# Estimates from a network trained on simulations for possibly hypothetical materials (not simulated directly)

When tetragonal LaCrO₄ [I4₁/a] is calculated with ML-LAK, the formation energy from the elements is -2.80 eV atom⁻¹. We ran ML-r²SCAN on orthorhombic LaGa₃O₆ [Pbca] and found that its formation energy from the elements is -2.50 eV atom⁻¹.